These calculated values have been blurred a little, so none is exact

According to approximate HSE06, the S_C-N_i complex in 4H-SiC has a +1/-1 level relative to the VBM of 2.69 eV.

At the approximate HSE06 level, Zn substituting for Al immediately neighbouring the Ge-on-Al substitution in α-Al2O3 shows a ε(0/-2) above the valence band maximum of 6.33 eV.

At the approximate HSE06 level, Sr on Hf's site next to Ta on Hf's site in monoclinic HfO2 shows a transition level above valence band (0/-1) of 1.09 eV.

According to approximate HSE06, N substituting for O paired with N substituting for O at nearest-neighbour distance in hexagonal La2O3 (remark: the host may rearrange around N_O–N_O(+8); N_O–N_O(+8) may not be converged; N_O–N_O(+4) may not be converged; a level of N_O–N_O may be missing) has a (+8/+4) level measured from the valence band maximum of 0.58 eV.